According to ML-hybrid DFT (HSE06), Cl on Te's site in Ag2GaAlTe4 [I-4] (remark: further charges may be stable) has an acceptor level (0/-1) above Ev of 1.15 eV.
According to ML-r2SCAN with HSE06 band edges, N at the O position (N_O) in Ca4LaO(BO3)3 [Cm, #8] (remark: further charges may be stable) has an acceptor level (0/-1) above Ev of 2.58 eV.
At the ML-DD-RSH-CAM level, an O vacancy (Vac_O) in Gd5Nb3V2Te8O12 [P21, #4] (remark: further charges may be stable) shows an acceptor level (0/-1) above Ev of 0.95 eV.
At the ML-hybrid DFT (HSE06) level, an I vacancy (V_I) in ThNI [P4/nmm, #129] (remark: further charges may be stable) shows an acceptor level (0/-1) above Ev of 3.60 eV.
At the ML-DD-RSH-CAM level, N at the O position (N_O) in Hg2LaO2(AsO4) [Cmc21, #36] (remark: further charges may be stable) shows an acceptor level (0/-1) above Ev of 2.70 eV.
At the ML-hybrid DFT (HSE06) level, a Pb vacancy (V_Pb) in PbAs2Te4 [P21/m, #11] (remark: further charges may be stable) shows an acceptor level (0/-1) above Ev of 0.04 eV.
At the ML-r2SCAN with HSE06 band edges level, Mg at the La position (Mg_La) in La2O3 [Ia-3, #206] (remark: further charges may be stable) shows an acceptor level (0/-1) above Ev of 1.12 eV.
At the ML-r2SCAN with HSE06 band edges level, Li at the Mg position (Li_Mg) in Mg6Se5S [C2/m, #12] (remark: further charges may be stable) shows an acceptor level (0/-1) above Ev of 0.16 eV.
At the ML-r2SCAN with HSE06 band edges level, Mg at the Ga position (Mg_Ga) in InGaP2 [I-42d, #122] (remark: further charges may be stable) shows an acceptor level (0/-1) above Ev of 0.03 eV.
At the ML-hybrid DFT (HSE06) level, a Te vacancy (V_Te) in TeO2 [C2/m, #12] (remark: further charges may be stable) shows an acceptor level (0/-1) above Ev of 1.16 eV.
According to ML-DD-RSH-CAM, Sb on Mg's site in MgCd7O8 [P3m1] (remark: further charges may be stable) has an acceptor level (0/-1) above Ev of 3.21 eV.
According to ML-DD-RSH-CAM, N at the S position (N_S) in Cu2FeGeS4 [P-1, #2] (remark: further charges may be stable) has an acceptor level (0/-1) above Ev of 1.02 eV.
According to ML-hybrid DFT (HSE06), K at the Ba position (K_Ba) in BaO [Fm-3m, #225] (remark: further charges may be stable) has an acceptor level (0/-1) above Ev of 0.14 eV.
According to ML-r2SCAN with HSE06 band edges, a N interstitial (N_i) in YMg3N3 [R-3, #148] (remark: further charges may be stable) has an acceptor level (0/-1) above Ev of 1.87 eV.
At the ML-r2SCAN+rVV10 with HSE06 band edges level, a Bi vacancy (V_Bi) in Rb2NaBiCl6 [P21/c, #14] (remark: further charges may be stable) shows an acceptor level (0/-1) above Ev of 1.67 eV.
At the ML-r2SCAN with HSE06 band edges level, C at the O position (C_O) in Pb2(BO3)Br [P321, #150] (remark: further charges may be stable) shows an acceptor level (0/-1) above Ev of 2.19 eV.
At the ML-r2SCAN with HSE06 band edges level, Fe at the Cr position (Fe_Cr) in ErCrO4F [P21/c, #14] (remark: further charges may be stable; 4f levels left out) shows an acceptor level (0/-1) above Ev of 2.26 eV.
At the ML-hybrid DFT (HSE06) level, Al at the Sn position (Al_Sn) in AgCuZnSnSe4 [I-4, #82] (remark: further charges may be stable) shows an acceptor level (0/-1) above Ev of 0.05 eV.
At the ML-r2SCAN with HSE06 band edges level, S on Te's site in KBi2AgTe4 [Cmc21] (remark: further charges may be stable) shows an acceptor level (0/-1) above Ev of 1.12 eV.
At the ML-r2SCAN+rVV10 with HSE06 band edges level, a H interstitial (H_i) in Nb2S9 [P-1, #2] (remark: further charges may be stable) shows an acceptor level (0/-1) above Ev of 0.61 eV.
At the ML-r2SCAN+rVV10 with HSE06 band edges level, Br at the Te position (Br_Te) in BaTe3 [P-421m, #113] (remark: further charges may be stable) shows an acceptor level (0/-1) above Ev of 1.03 eV.
At the ML-hybrid DFT (HSE06) level, Sb at the Te position (Sb_Te) in AuAlTe2 [Ibam, #72] (remark: further charges may be stable) shows an acceptor level (0/-1) above Ev of 0.27 eV.
At the ML-hybrid DFT (HSE06) level, C at the As position (C_As) in KAsF6 [R-3m, #166] (remark: further charges may be stable) shows an acceptor level (0/-1) above Ev of 2.92 eV.
At the ML-r2SCAN with HSE06 band edges level, O at the F position (O_F) in beta-AlF3 (remark: further charges may be stable) shows an acceptor level (0/-1) above Ev of 5.24 eV.